non-crystalline Si₀.₁₂C₀.₇₁H₀.₁₇ (density 2.351 g/cm³) by ML-r2SCAN+rVV10 (remark: a learned potential made the glass; the potential biases the coordination) -> average coordination number Z 3.4
a-Ni₆₄Co₁₉Cu₉Sr₈ by ML-r2SCAN meta-GGA (remark: a learned potential made the glass) -> average coordination number Z 11.8